Surrogate-model predictions

When Rh(111) bonded to HfSi₂(111) is calculated with ML-r²SCAN+rVV10 (remark: this method has passed no lab check, and failed one on pairs that react), the interfacial work of separation is 4.93 J/m^2.